# A fitted model's guesses for materials that may not exist (not first-principles results)

With ML-r2SCAN, quasi-harmonic to first order, we obtain for Ca$_{2}$BPN$_{4}$ in I$\bar{4}$ a mean linear thermal expansion at 300 K by r2SCAN of 7.0 10⁻⁶/K.
With ML-r2SCAN, we obtain for Co$_{2}$ZrO$_{4}$ in I4$_{1}$/a a bulk modulus of 188 GPa.
With ML-HSE06, we obtain for the BaCu$_{2}$O$_{3}$ (111) surface in Cmmm (from the bulk band edges) an ionization potential of 4.95 eV.
Calculations on the Ir(001)/Mo$_{5}$Si$_{3}$(101) (W5Si3 structure) interface with ML-r2SCAN+rVV10 (remark: this method failed a lab check) yield a work of separation of 5.47 J/m².
With ML-r2SCAN+rVV10, we obtain for the Ni(111)/monolayer BiOBr junction a unrelaxed work of separation of 0.53 J/m².
With ML-r2SCAN, we obtain for CaLa$_{4}$Mg$_{2}$ in R$\bar{3}$m a bulk modulus of 26.2 GPa.
With ML-r2SCAN+rVV10, we obtain for bilayer ZnI2 (remark: this method failed a lab check) a work of separation of 0.189 J/m².
Calculations on paired Ge-on-Ni and Ni-on-Ge antisites in Co$_{2}$Ni$_{2}$Ge in R$\bar{3}$m (charge: 0) with ML-r2SCAN yield an energy to exchange two nearby atoms of 1.09 eV.
With ML-r2SCAN, we obtain for Zr3Sc16Co3CuIr in P4/mmm a predicted band gap of 0.00 eV.
With ML-r2SCAN, we obtain for MgZn$_{3}$GeP$_{4}$ in P$\bar{1}$ (remark: without LO-TO splitting) a highest zone-center phonon of 392 cm-1.
Calculations on Hf6Zr3Co6Pt in Imma with ML-revTPSS yield a formation energy of -0.44 eV/atom.
Calculations on Rb2NaLi2TlGa4Cl19 in R-3 with ML-r2SCAN+rVV10 yield a hole mass of 12.6 m_e.
Calculations on the Ag$_{2}$GeN$_{2}$ (110) surface in I$\bar{4}$2d with ML-r2SCAN yield an ionization potential of 5.31 eV.
Calculations on paired Te-on-Y and Y-on-Te antisites in Y$_{5}$BiTe$_{4}$ in Immm (charge: 0) with ML-r2SCAN yield an energy to exchange two nearby atoms of 5.39 eV.
Calculations on the SrLaAlO$_{4}$ (107) surface in I4mm with ML-r2SCAN yield an ionization potential of 4.93 eV.
Calculations on Zr$_{0.62}$Ti$_{0.3}$Ge$_{0.08}$O$_{x}$ glass with ML-r2SCAN+rVV10 (remark: a learned potential made the glass) yield a Young's modulus of 130 GPa.